In$_{0.1875}$Ga$_{0.8125}$As$_{0.6875}$Sb$_{0.3125}$/GaSb$_{0.75}$P$_{0.25}$ heterojunction, strained to InP (001); ML-HSE06+SOC (remark: this method failed a lab check); barrier height for electrons going from In$_{0.1875}$Ga$_{0.8125}$As$_{0.6875}$Sb$_{0.3125}$ to GaP$_{0.25}$Sb$_{0.75}$: 0.50 eV
Ge/Si$_{0.875}$Ge$_{0.0625}$Sn$_{0.0625}$ heterojunction, strained to Si (001); ML-HSE06+SOC (remark: this method failed a lab check); barrier height for electrons going from Ge to Si$_{0.875}$Ge$_{0.0625}$Sn$_{0.0625}$: -0.41 eV
In0.4375Ga0.5625Sb/In0.625Ga0.375As0.4375Sb0.5625 on In0.486Ga0.514As(110); ML-HSE06+SOC (remark: this method failed a lab check); barrier height for electrons going from In$_{0.4375}$Ga$_{0.5625}$Sb to In$_{0.625}$Ga$_{0.375}$As$_{0.4375}$Sb$_{0.5625}$: -0.11 eV
In0.4375Al0.125Ga0.4375P/Al0.875Ga0.125As on GaP0.75Sb0.25(001); ML-HSE06+SOC (remark: this method failed a lab check); barrier height for electrons going from In$_{0.4375}$Al$_{0.125}$Ga$_{0.4375}$P to Al$_{0.875}$Ga$_{0.125}$As: -0.17 eV
InP$_{0.8125}$As$_{0.1875}$/InP$_{0.875}$As$_{0.125}$ heterojunction, strained to In$_{0.5625}$Ga$_{0.4375}$As$_{0.8125}$Sb$_{0.1875}$ (001); ML-HSE06+SOC (remark: this method failed a lab check); barrier height for electrons going from InAs$_{0.1875}$P$_{0.8125}$ to InAs$_{0.125}$P$_{0.875}$: 0.03 eV
Ge$_{0.25}$Si$_{0.75}$/Zn$_{0.9375}$Mg$_{0.0625}$S$_{0.1875}$Se$_{0.8125}$ heterojunction, strained to ZnS$_{0.4}$Te$_{0.6}$ (110); ML-HSE06+SOC (remark: this method failed a lab check); barrier height for electrons going from Si$_{0.75}$Ge$_{0.25}$ to Zn$_{0.9375}$Mg$_{0.0625}$S$_{0.1875}$Se$_{0.8125}$: 0.26 eV
ZnSe/Mg$_{0.9375}$Zn$_{0.0625}$S heterojunction, strained to GaAs (110); ML-HSE06+SOC (remark: this method failed a lab check); barrier height for electrons going from ZnSe to Zn$_{0.0625}$Mg$_{0.9375}$S: 0.54 eV
Hg$_{0.375}$Cd$_{0.125}$Mg$_{0.5}$Te/Cd$_{0.25}$Mg$_{0.75}$Se$_{0.25}$Te$_{0.75}$ heterojunction, strained to InSb (110); ML-HSE06+SOC (remark: this method failed a lab check); barrier height for electrons going from Hg$_{0.375}$Cd$_{0.125}$Mg$_{0.5}$Te to Cd$_{0.25}$Mg$_{0.75}$Se$_{0.25}$Te$_{0.75}$: 0.42 eV
Cd$_{0.8125}$Zn$_{0.1875}$S/Ge$_{0.1875}$Si$_{0.8125}$ heterojunction, strained to Ge (001); ML-HSE06+SOC (remark: this method failed a lab check); barrier height for electrons going from Zn$_{0.1875}$Cd$_{0.8125}$S to Si$_{0.8125}$Ge$_{0.1875}$: -0.02 eV
AlAs/Zn0.3125Mg0.6875Te on In0.03Al0.97P(110); ML-HSE06+SOC (remark: this method failed a lab check); barrier height for electrons going from AlAs to Zn$_{0.3125}$Mg$_{0.6875}$Te: 0.04 eV
GaAs$_{0.75}$P$_{0.1875}$Sb$_{0.0625}$/Ga$_{0.25}$Al$_{0.75}$As heterojunction, strained to In$_{0.49}$Ga$_{0.51}$As (110); ML-HSE06+SOC (remark: this method failed a lab check); barrier height for electrons going from GaAs$_{0.75}$P$_{0.1875}$Sb$_{0.0625}$ to Al$_{0.75}$Ga$_{0.25}$As: 0.63 eV
Ge$_{0.625}$Si$_{0.375}$/Ge$_{0.75}$Si$_{0.25}$ heterojunction, strained to Si$_{0.625}$Ge$_{0.375}$ (001); ML-HSE06+SOC (remark: this method failed a lab check); barrier height for electrons going from Si$_{0.375}$Ge$_{0.625}$ to Si$_{0.25}$Ge$_{0.75}$: 0.05 eV
InAs/Al0.25Ga0.75Sb on In0.125Al0.875Sb(001); ML-HSE06+SOC (remark: this method failed a lab check); barrier height for electrons going from InAs to Al$_{0.25}$Ga$_{0.75}$Sb: 1.01 eV
Al$_{0.0625}$Ga$_{0.9375}$As$_{0.5625}$Sb$_{0.4375}$/Al$_{0.875}$Ga$_{0.125}$As$_{0.1875}$Sb$_{0.8125}$ heterojunction, strained to InP (001); ML-HSE06+SOC (remark: this method failed a lab check); barrier height for electrons going from Al$_{0.0625}$Ga$_{0.9375}$As$_{0.5625}$Sb$_{0.4375}$ to Al$_{0.875}$Ga$_{0.125}$As$_{0.1875}$Sb$_{0.8125}$: 0.39 eV
AlP$_{0.3125}$As$_{0.6875}$/Si$_{0.5625}$Ge$_{0.3125}$Sn$_{0.125}$ heterojunction, strained to Ge (001); ML-HSE06+SOC (remark: this method failed a lab check); barrier height for electrons going from AlAs$_{0.6875}$P$_{0.3125}$ to Si$_{0.5625}$Ge$_{0.3125}$Sn$_{0.125}$: 0.04 eV
Ga$_{0.6875}$Al$_{0.3125}$As/In$_{0.5}$Al$_{0.3125}$Ga$_{0.1875}$P heterojunction, strained to In$_{0.0625}$Al$_{0.9375}$P (001); ML-HSE06+SOC (remark: this method failed a lab check); barrier height for electrons going from Al$_{0.3125}$Ga$_{0.6875}$As to In$_{0.5}$Al$_{0.3125}$Ga$_{0.1875}$P: -0.22 eV
InAs/In$_{0.125}$Al$_{0.125}$Ga$_{0.75}$Sb heterojunction, strained to InAs (001); ML-HSE06+SOC (remark: this method failed a lab check); barrier height for electrons going from InAs to In$_{0.125}$Al$_{0.125}$Ga$_{0.75}$Sb: 0.97 eV
In$_{0.6875}$Ga$_{0.3125}$As$_{0.6875}$P$_{0.3125}$/Al$_{0.625}$Ga$_{0.375}$As$_{0.4375}$Sb$_{0.5625}$ heterojunction, strained to InP (001); ML-HSE06+SOC (remark: this method failed a lab check); barrier height for electrons going from In$_{0.6875}$Ga$_{0.3125}$As$_{0.6875}$P$_{0.3125}$ to Al$_{0.625}$Ga$_{0.375}$As$_{0.4375}$Sb$_{0.5625}$: 1.00 eV
Mg$_{0.6875}$Zn$_{0.3125}$S/Cd$_{0.8125}$Zn$_{0.1875}$Te heterojunction, strained to CdTe (001); ML-HSE06+SOC (remark: this method failed a lab check); barrier height for electrons going from Zn$_{0.3125}$Mg$_{0.6875}$S to Zn$_{0.1875}$Cd$_{0.8125}$Te: -0.02 eV
In$_{0.5625}$Al$_{0.4375}$As$_{0.0625}$P$_{0.9375}$/Ga$_{0.0625}$Al$_{0.9375}$P heterojunction, strained to GaP (001); ML-HSE06+SOC (remark: this method failed a lab check); barrier height for electrons going from In$_{0.5625}$Al$_{0.4375}$As$_{0.0625}$P$_{0.9375}$ to Al$_{0.9375}$Ga$_{0.0625}$P: -0.12 eV
In$_{0.9375}$Ga$_{0.0625}$As$_{0.9375}$Sb$_{0.0625}$/In$_{0.8125}$Al$_{0.1875}$As$_{0.875}$P$_{0.125}$ heterojunction, strained to CdSe (001); ML-HSE06+SOC (remark: this method failed a lab check); barrier height for electrons going from In$_{0.9375}$Ga$_{0.0625}$As$_{0.9375}$Sb$_{0.0625}$ to In$_{0.8125}$Al$_{0.1875}$As$_{0.875}$P$_{0.125}$: 0.30 eV
Al$_{0.1875}$In$_{0.8125}$As/GaSb heterojunction, strained to In$_{0.0625}$Al$_{0.9375}$Sb (001); ML-HSE06+SOC (remark: this method failed a lab check); barrier height for electrons going from In$_{0.8125}$Al$_{0.1875}$As to GaSb: 0.58 eV
In0.5Al0.3125Ga0.1875Sb/Hg0.9375Zn0.0625Se0.75Te0.25 on InP(001); ML-HSE06+SOC (remark: this method failed a lab check); barrier height for electrons going from In$_{0.5}$Al$_{0.3125}$Ga$_{0.1875}$Sb to Hg$_{0.9375}$Zn$_{0.0625}$Se$_{0.75}$Te$_{0.25}$: -1.25 eV
Ga$_{0.5}$In$_{0.5}$As/Al$_{0.1875}$In$_{0.8125}$P heterojunction, strained to GaAs (001); ML-HSE06+SOC (remark: this method failed a lab check); barrier height for electrons going from In$_{0.5}$Ga$_{0.5}$As to In$_{0.8125}$Al$_{0.1875}$P: 0.48 eV
In0.4375Ga0.5625As0.625P0.375/GaAs0.8125P0.1875 on GaP(110); ML-HSE06+SOC (remark: this method failed a lab check); barrier height for electrons going from In$_{0.4375}$Ga$_{0.5625}$As$_{0.625}$P$_{0.375}$ to GaAs$_{0.8125}$P$_{0.1875}$: 0.36 eV
Ga$_{0.8125}$In$_{0.1875}$Sb/Ga$_{0.5}$Al$_{0.5}$Sb heterojunction, strained to In$_{0.25}$Al$_{0.75}$Sb (001); ML-HSE06+SOC (remark: this method failed a lab check); barrier height for electrons going from In$_{0.1875}$Ga$_{0.8125}$Sb to Al$_{0.5}$Ga$_{0.5}$Sb: 0.51 eV
In0.25Ga0.75As0.3125P0.6875/Zn0.75Cd0.1875Mg0.0625S0.375Se0.625 on GaSb(001); ML-HSE06+SOC (remark: this method failed a lab check); barrier height for electrons going from In$_{0.25}$Ga$_{0.75}$As$_{0.3125}$P$_{0.6875}$ to Zn$_{0.75}$Cd$_{0.1875}$Mg$_{0.0625}$S$_{0.375}$Se$_{0.625}$: 0.23 eV
MgTe$_{0.1875}$Se$_{0.8125}$/Al$_{0.0625}$In$_{0.9375}$As heterojunction, strained to AlSb (001); ML-HSE06+SOC (remark: this method failed a lab check); barrier height for electrons going from MgSe$_{0.8125}$Te$_{0.1875}$ to In$_{0.9375}$Al$_{0.0625}$As: -1.30 eV
As/GaSb$_{0.3125}$P$_{0.6875}$ heterojunction, strained to InP (001); ML-HSE06+SOC (remark: this method failed a lab check); barrier height for electrons going from As to GaP$_{0.6875}$Sb$_{0.3125}$: 0.39 eV
Ga$_{0.4375}$Al$_{0.5625}$As/In$_{0.875}$Al$_{0.125}$As$_{0.1875}$P$_{0.8125}$ heterojunction, strained to InP (001); ML-HSE06+SOC (remark: this method failed a lab check); barrier height for electrons going from Al$_{0.5625}$Ga$_{0.4375}$As to In$_{0.875}$Al$_{0.125}$As$_{0.1875}$P$_{0.8125}$: -0.36 eV
In$_{0.25}$Ga$_{0.75}$As$_{0.3125}$Sb$_{0.6875}$/In$_{0.125}$Al$_{0.875}$As$_{0.4375}$Sb$_{0.5625}$ heterojunction, strained to InAs$_{0.9375}$Sb$_{0.0625}$ (110); ML-HSE06+SOC (remark: this method failed a lab check); barrier height for electrons going from In$_{0.25}$Ga$_{0.75}$As$_{0.3125}$Sb$_{0.6875}$ to In$_{0.125}$Al$_{0.875}$As$_{0.4375}$Sb$_{0.5625}$: 0.77 eV
In$_{0.8125}$Al$_{0.125}$Ga$_{0.0625}$As/Hg$_{0.125}$Zn$_{0.875}$Se$_{0.1875}$Te$_{0.8125}$ heterojunction, strained to ZnTe (001); ML-HSE06+SOC (remark: this method failed a lab check); barrier height for electrons going from In$_{0.8125}$Al$_{0.125}$Ga$_{0.0625}$As to Hg$_{0.125}$Zn$_{0.875}$Se$_{0.1875}$Te$_{0.8125}$: 0.95 eV